Estimated by a model fitted to DFT

{"compound": "Fm-3m Co2FeGa(100) on Fm-3m Pd(111)", "method": "surrogate r²SCAN+rVV10", "work of separation [J/m^2]": 4.64}
{"compound": "Zr3Ge(100) [P4_2/n]/HfMo2(100) [Fd-3m] interface", "method": "surrogate r²SCAN+rVV10", "work of separation [J/m^2]": 4.4}
{"compound": "Nd2S3(101) [Pnma]/PbF2(110) [Fm-3m] interface", "method": "surrogate r²SCAN+rVV10", "work of separation [J/m^2]": 0.85}
{"compound": "CuAu(001) [P4/mmm]/BaCu2Se2(100) [Pnma] interface", "method": "surrogate r²SCAN+rVV10", "remark": "this method failed a lab check: work of separation", "work of separation [J/m^2]": 2.29}
{"compound": "PtAs2(110) [Pa-3]/SrBi2O4(100) [C2/m] interface", "method": "surrogate r²SCAN+rVV10", "work of separation [J/m^2]": 0.52}
{"compound": "Ir2Si(010) [Pnma]/B6As(10-11) [R-3m] interface", "method": "surrogate r²SCAN+rVV10", "remark": "this method failed a lab check: work of separation", "work of separation [J/m^2]": 3.73}
{"compound": "Ru(0001) [P6_3/mmc]/KZnF3(110) [Pm-3m] interface", "method": "surrogate r²SCAN+rVV10", "remark": "this method failed a lab check: work of separation", "work of separation [J/m^2]": 0.85}
{"compound": "PbSe(111) [Fm-3m]/LaAsTe(001) [Pnma] interface", "method": "surrogate r²SCAN+rVV10", "work of separation [J/m^2]": 1.27}
{"compound": "Zn(0001) on HfSi2(101) (C49 structure)", "method": "surrogate r²SCAN+rVV10", "remark": "this method has passed no lab check, and failed one on pairs that react", "work of separation [J/m^2]": 1.78}
{"compound": "FeSn(20-21) [P6/mmm]/Ca2Sn(001) [Pnma] interface", "method": "surrogate r²SCAN+rVV10", "remark": "this method failed a lab check: work of separation", "work of separation [J/m^2]": 1.42}
{"compound": "P63/mcm Ta5N6(0001) on P63/mmc TaS2(0001)", "method": "surrogate r²SCAN+rVV10", "work of separation [J/m^2]": 2.77}
{"compound": "P-6m2 LiPd(0001) on R-3m MgB9N(0001)", "method": "surrogate r²SCAN+rVV10", "remark": "this method failed a lab check: work of separation", "work of separation [J/m^2]": 3.02}